# Surrogate-model predictions for possibly hypothetical materials

Ag(111) on NaTaO3(001) (orthorhombic perovskite structure) by ML-r2SCAN+rVV10 with HSE06 band edges => n-SBH 0.27 eV
CuZn(110) on SnO2(110) (rutile structure) by ML-r2SCAN+rVV10 with HSE06 band edges => n-SBH -0.21 eV
WO3(−101) covered by Pd(111) by ML-r2SCAN+rVV10 with HSE06 band edges => n-SBH 0.11 eV
Si-ended La2SiO5(010) covered by Ti(0001) by ML-r2SCAN+rVV10 with HSE06 band edges => n-SBH 1.50 eV
diamond-type C(111) covered by Pd(111) by ML-r2SCAN+rVV10 with HSE06 band edges => n-SBH 3.90 eV
Zr-ended CaZrO3(010) covered by CuPd(110) by ML-r2SCAN+rVV10 with HSE06 band edges => n-SBH 2.66 eV
corundum-type Ga2O3(0001) covered by Rh(001) by ML-r2SCAN+rVV10 with HSE06 band edges => n-SBH 1.87 eV
BaO-ended BaZrO3(001) covered by Al3Sc(111) by ML-r2SCAN+rVV10 with HSE06 band edges => n-SBH 0.87 eV
WO3(010) covered by V(110) by ML-r2SCAN+rVV10 with HSE06 band edges => n-SBH -0.13 eV
CuZn(110) on Al2O3(0001) (corundum structure) by ML-r2SCAN+rVV10 with HSE06 band edges => n-SBH 5.04 eV
MoO3(100) covered by Ni(111) by ML-r2SCAN+rVV10 with HSE06 band edges => n-SBH 0.36 eV
bixbyite-type In2O3(110) covered by Tl(0001) by ML-r2SCAN+rVV10 with HSE06 band edges => n-SBH -0.12 eV
In(101) on V2O5(001) (shcherbinaite structure) by ML-r2SCAN+rVV10 with HSE06 band edges => n-SBH 0.47 eV
YAlO3(001) covered by Al(111) by ML-r2SCAN+rVV10 with HSE06 band edges => n-SBH 2.86 eV
Pb-ended PbTiO3(100) covered by TiAl(101) by ML-r2SCAN+rVV10 with HSE06 band edges => n-SBH 0.59 eV
PbF2(111) covered by Rh(001) by ML-r2SCAN+rVV10 with HSE06 band edges => n-SBH 2.75 eV